Machine-learning estimates, not calculations

crystal	functional	remark	W_sep [J m-2]
B2 ErMg(111) on c-BN(110)	surrogate r2SCAN+rVV10	this method failed a lab check: work of separation	1.93
Pm-3m NdB6(111) on P63/mcm Ta5N6(0001)	surrogate r2SCAN+rVV10	-	2.16
Ti-terminated pentatitanium trisilicide (10−11)–silver(001) interface	surrogate r2SCAN+rVV10	this method has passed no lab check, and failed one on pairs that react	2.67
Fm-3m Co(111) on I4/mmm TaNi2(110)	surrogate r2SCAN+rVV10	-	4.58
tetragonal tungsten disilicide (001) on rhombohedral RbHoS2(10-11)	surrogate r2SCAN+rVV10	this method failed a lab check: work of separation	0.77
cubic TaIr3(110) on rhombohedral potassium lutetium sulfide (10-14)	surrogate r2SCAN+rVV10	this method failed a lab check: work of separation	2.12
hexagonal technetium(10-10) on half-Heusler YNiSb(100)	surrogate r2SCAN+rVV10	this method failed a lab check: work of separation	2.79
orthorhombic barium magnesium fluoride (010) on orthorhombic lanthanum yttrium oxide (100)	surrogate r2SCAN+rVV10	-	1
β-Lu2Si2O7(110) on orthorhombic ruthenium diantimonide (010)	surrogate r2SCAN+rVV10	-	0.46
tetragonal NbPd3(101) on cubic aluminum arsenide (110)	surrogate r2SCAN+rVV10	this method failed a lab check: work of separation	2.69
α-Ti3AlC2(0001) on cubic nickel monoaluminide (111)	surrogate r2SCAN+rVV10	-	4.29
Pm-3m ThRh3(100) on Pm-3m CoAl(110)	surrogate r2SCAN+rVV10	-	4.51